Approximate values from a learned model for materials that may not exist (not first-principles results)

crystal; symmetry; functional; remark; result
NaTaO3/SrSnO3 heterojunction, strained to NaNb0.75Sb0.25O3 (001); -; an ML model of a dielectric-dependent hybrid with spin–orbit coupling; this method failed a lab check; valence band offset of the first layer with respect to the second layer 0.29 eV
Cr4SnTe8; R-3m, no. 166; ML-r²SCAN; without LO-TO splitting; highest-frequency Γ mode without LO–TO splitting 222 cm⁻¹
amorphous Hf69Al31 oxynitride with 47% N; -; ML-r2SCAN+rVV10; a learned potential made the glass; density ρ 8.38 g/cm3
MgMnCu6F13; I-42m, no. 121; ML-r2SCAN+U; -; formation enthalpy -2.06 eV per atom